Approximate values: calculated results with some random noise added.

If you need the E$_{mig}$ along [0 1 0] for Zn hopping between interstitial positions in β-Ga$_2$O$_3$ (C2/m, No. 12, charge state +2), approximate HSE06 gives about 0.81 eV.
The approximate r²SCAN value of the 3D migration energy barrier E$_m$ for migration of the Zr$_{Ti}$–v$_{Ti}$ pair in rock-salt TiC (Fm$\bar{3}$m, No. 225) (remark: The C atoms round a vacancy of Ti can bond to each other in many ways, of which a search meets only some) is about 5.1 eV.
Property: 3D migration energy barrier E$_m$; system: Au hopping between interstitial positions in bixbyite Sc$_2$O$_3$ (Ia$\bar{3}$, No. 206, charge state +1); approximate HSE06 value: about 1.45 eV.
When Pd migration by the interstitial mechanism in TiO2 (I41/amd, anatase, charge +2) is treated with approximate HSE06, the 3D migration energy barrier E$_m$ is about 1.59 eV.
The approximate r²SCAN value of the 3D migration energy barrier E$_m$ for Zr hopping between interstitial positions in zinc-blende InP (F$\bar{4}$3m, No. 216, charge state +4) is about 2.07 eV.
For the E$_{mig}$ along [0 0 1] of Ag hopping between interstitial positions in orthorhombic Si$_2$N$_2$O (Cmc2$_1$, No. 36, charge state 0, unpaired electrons: 1), approximate HSE06 yields about 0.11 eV.
If approximate HSE06 is used for As hopping between interstitial positions in bulk 2H-WS$_2$ (P6$_3$/mmc, No. 194, charge state -1) (remark: In r2SCAN a form with the displaced host atom further from the guest, or the host further rearranged, lies up to 0.3 eV below the lowest compact form), the resulting ΔE$_m$ for migration in the (0 0 1) plane is 1.0 eV.
For reference, the approximate HSE06 ΔE$_m$ for migration in the (0 0 1) plane for Br migration by the interstitial mechanism in MoS2 (P63/mmc, bulk 2H, charge +1) (remark: The test that the top is a first-order saddle didn't settle) is 0.11 eV.
The short answer is that the approximate r²SCAN 3D migration energy barrier E$_m$ for He migration by the interstitial mechanism in Ge (Fd-3m, diamond-cubic, charge 0) is about 0.3 eV.
If approximate r²SCAN is used for Al hopping between interstitial positions in 4H-SiC (P6$_3$mc, No. 186, charge state +3), the resulting ΔE$_m$ for migration in the (0 0 1) plane is 2.47 eV.
